Estimated by a model fitted to DFT

Within ML-r2SCAN+rVV10, face-centered cubic Rh(111) with a face-centered cubic Al(100) overlayer is found to have a separation work of 5 J/m^2.

Within ML-r2SCAN+rVV10, tetragonal KAgO(101) with a tetragonal TiAl₃(112) overlayer (remark: this method failed a lab check: work of separation) is found to have a separation work of 1.6 J/m^2.

orthorhombic GdScO₃(110) with a monoclinic TaSe₃(001) overlayer was studied in ML-r2SCAN+rVV10 (remark: this method failed a lab check: work of separation), where its separation work equals 0.7 J/m^2.

Within ML-r2SCAN+rVV10, K2NiF4-type Ba₂ZrS₄(001) with a hexagonal PdTe(0001) overlayer (remark: this method failed a lab check: work of separation) is found to have a separation work of 0.9 J/m^2.

t-ZrO₂(001) with a hexagonal MoC(101̄0) overlayer was studied in ML-r2SCAN+rVV10 (remark: this method failed a lab check: work of separation), where its separation work equals 1.3 J/m^2.

Within ML-r2SCAN+rVV10, hexagonal Pt₂Si₃(0001) with a Cu3Au-type VIr₃(111) overlayer is found to have a separation work of 3.6 J/m^2.

orthorhombic CaNb₂O₄(010) with a chalcopyrite MgGeP₂(100) overlayer was studied in ML-r2SCAN+rVV10, where its separation work equals 1.2 J/m^2.

Cmcm ScSi(001) on Pnma NiSi(001) was studied in ML-r2SCAN+rVV10, where its separation work equals 2.8 J/m^2.

Within ML-r2SCAN+rVV10, Pm-3n V3Sb(110) on P63/mmc Ti(10-10) is found to have a separation work of 5.1 J/m^2.

Within ML-r2SCAN+rVV10, monoclinic MgWO₄(010) with a tetragonal Nb₄N₅(001) overlayer (remark: this method failed a lab check: work of separation) is found to have a separation work of 1.3 J/m^2.

orthorhombic ScGe(111) with a hexagonal Ti₂GaC(0001) overlayer was studied in ML-r2SCAN+rVV10, where its separation work equals 3.4 J/m^2.

Within ML-r2SCAN+rVV10, Pm-3m CoAl(110) on P42/nmc Nb4O5(100) is found to have a separation work of 3.5 J/m^2.

Within ML-r2SCAN+rVV10, rhombohedral RbYS₂(101̄4) with a cubic KZnF₃(110) overlayer is found to have a separation work of 0.5 J/m^2.

Fd-3m Pd13Te3(100) on Im-3m Mo(100) was studied in ML-r2SCAN+rVV10, where its separation work equals 5 J/m^2.

P63/mmc Er(0001) on Im-3m Na(111) was studied in ML-r2SCAN+rVV10, where its separation work equals 1 J/m^2.

Within ML-r2SCAN+rVV10, L12 TmIn₃(100) with a tetragonal FePd(101) overlayer is found to have a separation work of 2.7 J/m^2.

tetragonal ZnF₂(100) with a cubic perovskite KMgH₃(110) overlayer was studied in ML-r2SCAN+rVV10, where its separation work equals 1.8 J/m^2.

Within ML-r2SCAN+rVV10, CrB-type NiB(111) with a tetragonal V₃B₂(110) overlayer is found to have a separation work of 5.1 J/m^2.

Within ML-r2SCAN+rVV10, monoclinic Hf₂Te(001) with a cubic ThN(111) overlayer is found to have a separation work of 2 J/m^2.

trigonal BaMg₂Sb₂(101̄1) with an orthorhombic Ni₂Si(101) overlayer was studied in ML-r2SCAN+rVV10 (remark: this method failed a lab check: work of separation), where its separation work equals 1.4 J/m^2.

P42/nmc Nb4O5(201) on P-3m1 CaI2(0001) was studied in ML-r2SCAN+rVV10 (remark: this method failed a lab check: work of separation), where its separation work equals 0.3 J/m^2.

Within ML-r2SCAN+rVV10, M'-type GdTaO₄(001) with a cubic CdF₂(110) overlayer is found to have a separation work of 1.5 J/m^2.

Within ML-r2SCAN+rVV10, cubic K₂PtCl₆(111) with a hexagonal Ru(0001) overlayer (remark: this method failed a lab check: work of separation) is found to have a separation work of 0.9 J/m^2.

the W(110)–scheelite-type CaMoO₄(112) interface was studied in ML-r2SCAN+rVV10 (remark: this method failed a lab check: a work of adhesion's change between two substrates), where its ideal work of separation (W_sep) equals 1.3 J/m^2.

Within ML-r2SCAN+rVV10, B1 LiF(100) with an orthorhombic RuB₂(001) overlayer (remark: this method failed a lab check: work of separation) is found to have a separation work of 1 J/m^2.

Within ML-r2SCAN+rVV10, the Be(0001)–tugarinovite-type MoO₂(1̄01) interface (remark: this method has passed no lab check, and failed one on pairs that react) is found to have an ideal work of separation (W_sep) of 2.8 J/m^2.

Within ML-r2SCAN+rVV10, rhombohedral NaHoS₂(101̄4) with a cubic KMgF₃(100) overlayer is found to have a separation work of 1.1 J/m^2.

Within ML-r2SCAN+rVV10, P6/mmm MgB2(10-10) on I4/mcm Mo5Si3(110) is found to have a separation work of 4.5 J/m^2.

Within ML-r2SCAN+rVV10, Fm-3m Pb(111) on I-42d MgSiAs2(100) (remark: this method failed a lab check: work of separation) is found to have a separation work of 0.8 J/m^2.

fcc Cu(110) with a face-centered cubic Au(110) overlayer was studied in ML-r2SCAN+rVV10, where its separation work equals 2.8 J/m^2.

Within ML-r2SCAN+rVV10, orthorhombic GeSe(100) with an orthorhombic KAuO₂(001) overlayer is found to have a separation work of 0.3 J/m^2.

Within ML-r2SCAN+rVV10, Fd-3m HfMo2(100) on P-62m Pd2Si(10-10) is found to have a separation work of 4.3 J/m^2.